## tetragonal AlPt15Si4 in No. 123
ML-DFT-r2SCAN results
E_form: -0.54 eV per atom

## orthorhombic Pd10Ta2Hf2Ca in No. 33
ML-DFT-r2SCAN results
E_form: -0.64 eV per atom

## triclinic Sc2SiSn2At2 in No. 2
ML-r2SCAN+rVV10 results
E_form: -0.68 eV per atom

## orthorhombic In4Nb in No. 38
ML-DFT-r2SCAN results
E_form: -0.06 eV per atom

## monoclinic Hg3GaCdMg3I7Cl4 in No. 14
ML-r2SCAN+rVV10 results
E_form: -1.06 eV per atom

## triclinic BiNbZr2Mg4O12 in No. 1
ML-DFT-r2SCAN results
E_form: -2.96 eV per atom

## hexagonal GaRbGe in No. 187
ML-DFT-r2SCAN results
E_form: -0.25 eV per atom

## monoclinic Hf3NdS6 in No. 12
ML-r2SCAN+rVV10 results
E_form: -1.95 eV per atom

## tetragonal Mg2NiCo in No. 139
ML-DFT-r2SCAN results
E_form: -0.01 eV per atom

## triclinic Fe17V2O48P11 in No. 1
ML-r2SCAN+U results
E_form: -2.14 eV per atom

## Mo2TaTc2C3 in I4/mmm
ML-DFT-r2SCAN results
E_form: -0.16 eV per atom

## monoclinic CuAsOSe in No. 4
ML-DFT-HSE06 results
E_form: -0.55 eV per atom